| Crystal | Method | Remark | n-type barrier height [eV] |
|---|---|---|---|
| Nb3Ga2 on Si(111), with segregated Au | ML-r2SCAN with HSE06 band edges | this method failed a lab check | 0.48 |
| NiSb₂ deposited on Si(110) | ML-r2SCAN with HSE06 band edges | this method failed a lab check | 0.63 |